{"formula": "As1 Cu1 Y1", "sg": "P63/mmc, No. 194", "xc": "ML-r2SCAN", "average sound velocity [km/s]": 3.4}
{"formula": "Fr1 Ni4 O2 Ru3 S18 Y6", "sg": "P21/c, No. 14", "xc": "ML-r2SCAN+U", "average sound velocity [km/s]": 2.8}
{"formula": "C2 Sn1 Ti4 Y1", "sg": "P-6m2, No. 187", "xc": "ML-r2SCAN", "average sound velocity [km/s]": 4.5}
{"formula": "Al2GaIr12Rh9", "sg": "I4mm", "xc": "ML-r2SCAN", "average sound velocity [km/s]": 3.5}
{"formula": "Ca1 F14 I1 Rb4 Y1", "sg": "P-1, No. 2", "xc": "ML-r2SCAN+rVV10", "average sound velocity [km/s]": 2.3}
{"formula": "B1 S5 Sc6", "sg": "C2/m, No. 12", "xc": "ML-r2SCAN", "average sound velocity [km/s]": 5.0}
{"formula": "Nb6 Rh1 Sn1", "sg": "Pm-3, No. 200", "xc": "ML-r2SCAN", "average sound velocity [km/s]": 3.3}
{"formula": "Cu13 Ge1 Ni4 Ru1 Ti1", "sg": "Cm, No. 8", "xc": "ML-r2SCAN", "average sound velocity [km/s]": 3.0}
{"formula": "Al4 Au3 Cu1 Ga4 Ti4", "sg": "Pmmm, No. 47", "xc": "ML-r2SCAN", "average sound velocity [km/s]": 3.2}
{"formula": "Co1 Ge1 Hf1 Ti1", "sg": "F-43m, No. 216", "xc": "ML-r2SCAN", "average sound velocity [km/s]": 2.7}
{"formula": "Au1 Pd4 Re1", "sg": "Pmmm, No. 47", "xc": "ML-r2SCAN", "average sound velocity [km/s]": 2.5}
{"formula": "Fe3 Na1 O4", "sg": "Pm-3n, No. 223", "xc": "ML-r2SCAN", "average sound velocity [km/s]": 3.8}
{"formula": "Au1 Ce1 Cl12 I1 Pd1", "sg": "Cm, No. 8", "xc": "ML-r2SCAN", "average sound velocity [km/s]": 1.5}
{"formula": "Co1 P1 Zn1", "sg": "Pnma, No. 62", "xc": "ML-r2SCAN", "average sound velocity [km/s]": 3.6}
{"formula": "Al1 In1 Ir1 Te6", "sg": "P4mm, No. 99", "xc": "ML-r2SCAN+rVV10", "average sound velocity [km/s]": 1.8}
{"formula": "Ho2 Ni4 Sc6 Sn9", "sg": "Pbcn, No. 60", "xc": "ML-r2SCAN", "average sound velocity [km/s]": 3.0}
{"formula": "Co2 Hf1 O6 Sn1", "sg": "Pna21, No. 33", "xc": "ML-r2SCAN+U", "average sound velocity [km/s]": 3.4}
{"formula": "P4 S3 Te3", "sg": "R3m, No. 160", "xc": "ML-r2SCAN+rVV10", "average sound velocity [km/s]": 2.3}
{"formula": "Al3 Co1 Hf1 Ni2 Sc2", "sg": "Amm2, No. 38", "xc": "ML-r2SCAN", "average sound velocity [km/s]": 3.1}
{"formula": "B1 Be2 F2 Fr1 O3", "sg": "R32, No. 155", "xc": "ML-r2SCAN", "average sound velocity [km/s]": 3.3}
{"formula": "Al3 Mn1", "sg": "Pm-3m, No. 221", "xc": "ML-r2SCAN", "average sound velocity [km/s]": 4.5}
{"formula": "Al3 Li1 Sc4", "sg": "R-3m, No. 166", "xc": "ML-r2SCAN", "average sound velocity [km/s]": 4.5}
{"formula": "Cl18 Cs6 Na1 Sc1 Tl2 Y2", "sg": "P21/c, No. 14", "xc": "ML-r2SCAN+rVV10", "average sound velocity [km/s]": 1.8}
{"formula": "SrRh4Si3", "sg": "P-3m1", "xc": "ML-r2SCAN", "average sound velocity [km/s]": 3.4}